Surrogate-model predictions

Al3Sc(111) on CaWO4(001) (scheelite structure) / surrogate r2SCAN+rVV10 (remark: this method failed a lab check: a work of adhesion's change between two substrates) / work of separation 0.74 J/m²
Fd-3m Pd13Te3(100) on I41/amd Mo2N(001) / surrogate r2SCAN+rVV10 / work of separation 3.04 J/m²
α-Ti3SiC2(0001) grown on orthorhombic Ru5Si3(100) / surrogate r2SCAN+rVV10 / work of separation 5.2 J/m²
fcc Co(100) grown on α-V2C(010) / surrogate r2SCAN+rVV10 / work of separation 4.55 J/m²
CsCl-type LiTl(110) grown on orthorhombic GeAsSe(001) / surrogate r2SCAN+rVV10 (remark: this method failed a lab check: work of separation) / work of separation 0.58 J/m²
Fm-3m HfB12(111) on P63/mmc K3Bi(0001) / surrogate r2SCAN+rVV10 (remark: this method failed a lab check: work of separation) / work of separation 1.07 J/m²
hexagonal Zn(0001) grown on chalcopyrite AgAlTe2(110) / surrogate r2SCAN+rVV10 (remark: this method failed a lab check: work of separation) / work of separation 0.55 J/m²
I-4 Ni3P(110) on Fm-3m Al(110) / surrogate r2SCAN+rVV10 / work of separation 2.6 J/m²
Pb(001) in contact with TaN-terminated Ta2N(11−21) / surrogate r2SCAN+rVV10 (remark: this method has passed no lab check, and failed one on pairs that react) / work of separation 1.87 J/m²
B2 VTc(110) grown on tetragonal CsAuCl3(112) / surrogate r2SCAN+rVV10 (remark: this method failed a lab check: work of separation) / work of separation 2.41 J/m²
CuAu(101) in contact with Zr-terminated CaZrO3(010) / surrogate r2SCAN+rVV10 (remark: this method failed a lab check: a work of adhesion's change between two substrates) / work of separation 1.18 J/m²
Pb(111) in contact with LaAlO3(10−10) / surrogate r2SCAN+rVV10 (remark: this method failed a lab check: a work of adhesion's change between two substrates) / work of separation 0.49 J/m²
bcc Cr(110) grown on hexagonal LiPd(10-10) / surrogate r2SCAN+rVV10 / work of separation 3.65 J/m²
Fm-3m Cu(110) on P212121 GeF2(011) / surrogate r2SCAN+rVV10 (remark: this method failed a lab check: work of separation) / work of separation 0.86 J/m²
Fm-3m InTe(110) on Fm-3m NaBr(100) / surrogate r2SCAN+rVV10 (remark: this method failed a lab check: work of separation) / work of separation 0.3 J/m²
P63/mmc ZrNi3(10-10) on Fm-3m Na2Te(111) / surrogate r2SCAN+rVV10 (remark: this method failed a lab check: work of separation) / work of separation 1.1 J/m²